{"compound": "Ag6N4O17Rh2Ti7", "space_group": "Amm2, No. 38", "method": "ML-r²SCAN", "plasma frequency [eV]": 1.1}
{"compound": "Ca2Rh4Sb3Ti", "space_group": "P-4m2, No. 115", "method": "ML-r²SCAN", "plasma frequency [eV]": 2.4}
{"compound": "Al4Au3Rb", "space_group": "P4/mmm, No. 123", "method": "ML-r²SCAN", "plasma frequency [eV]": 5.5}
{"compound": "Cu4GeZn", "space_group": "F-43m, No. 216", "method": "ML-r²SCAN", "plasma frequency [eV]": 5.9}
{"compound": "Hf2Sc13", "space_group": "P-1, No. 2", "method": "ML-r²SCAN", "plasma frequency [eV]": 1.6}
{"compound": "ScTa4Y3", "space_group": "P4/mmm, No. 123", "method": "ML-r²SCAN", "plasma frequency [eV]": 3.5}
{"compound": "AlIn2Zr", "space_group": "P4_2/mcm, No. 132", "method": "ML-r²SCAN", "plasma frequency [eV]": 5.5}
{"compound": "Co10CuHfTaTi5", "space_group": "Cmmm, No. 65", "method": "ML-r²SCAN", "plasma frequency [eV]": 3.1}
{"compound": "HfIrAl5", "space_group": "P4/mmm", "method": "ML-r²SCAN, from the Fermi surface", "mean plasma frequency [eV]": 5.3}
{"compound": "Bi3Cu3In13Lu13", "space_group": "P2_1/m, No. 11", "method": "ML-r²SCAN", "plasma frequency [eV]": 2.6}
{"compound": "La15SiZn4", "space_group": "P4/mmm, No. 123", "method": "ML-r²SCAN", "plasma frequency [eV]": 2.9}
{"compound": "Ba3In2Zn2", "space_group": "C2/m, No. 12", "method": "ML-r²SCAN", "plasma frequency [eV]": 2.6}
{"compound": "CoFe4Te4", "space_group": "I4, No. 79", "method": "ML-r²SCAN", "plasma frequency [eV]": 1.4}
{"compound": "Fe2Ni2PtRh2", "space_group": "Cmme, No. 67", "method": "ML-r²SCAN", "plasma frequency [eV]": 4.8}
{"compound": "MoPdZn2", "space_group": "P4/mmm, No. 123", "method": "ML-r²SCAN", "plasma frequency [eV]": 5.1}
{"compound": "RuZr2", "space_group": "I4/mmm, No. 139", "method": "ML-r²SCAN", "plasma frequency [eV]": 4.4}
{"compound": "AgCa2", "space_group": "C2/m, No. 12", "method": "ML-r²SCAN, from the Fermi surface", "mean plasma frequency [eV]": 3.9}
{"compound": "AuDyNi4", "space_group": "F-43m, No. 216", "method": "ML-r²SCAN", "r2SCAN plasma frequency [eV]": 3.2}
{"compound": "Ag2Bi4In7Ir2Rh", "space_group": "P6_3mc, No. 186", "method": "ML-r²SCAN", "plasma frequency [eV]": 2.9}
{"compound": "Rh2AgSn2", "space_group": "P4/mbm", "method": "ML-r²SCAN", "plasma frequency [eV]": 4.2}
{"compound": "CaIr2NbTi", "space_group": "P4/mmm, No. 123", "method": "ML-r²SCAN", "plasma frequency [eV]": 3.5}
{"compound": "GaPd2Sc", "space_group": "F-43m, No. 216", "method": "ML-r²SCAN, from the Fermi surface", "mean plasma frequency [eV]": 6.0}
{"compound": "Mg2N4PaTi", "space_group": "P2/m, No. 10", "method": "ML-r²SCAN", "plasma frequency [eV]": 2.7}
{"compound": "InSb4Se7", "space_group": "Ima2, No. 46", "method": "ML-r²SCAN+rVV10, from the Fermi surface", "mean plasma frequency [eV]": 1.9}